- SrCaMnWO6 (space group F-43m): ML-r2SCAN+U and HSE06 static dielectric constant 42.4
- indium aluminum phosphide (In7AlP8) (space group P2_1/c): ML-r2SCAN and r2SCAN+rVV10 static dielectric constant 12.1
- Mg19Al2Sb14As (space group C2/c): ML-r2SCAN and r2SCAN+rVV10 static dielectric constant 18.6
- BeZn2Cd6Te9 (space group Cc): ML-r2SCAN and r2SCAN+rVV10 static dielectric constant 10.4